Estimated by a model fitted to DFT

Formula & Symmetry & System & Method & Migration barrier [eV] \\
\hline
3C-carborundum & F$\bar{4}$3m & vacancy-mediated indium diffusion on the silicon sublattice, charge state +1 & surrogate DFT-HSE06 & 7.33 \\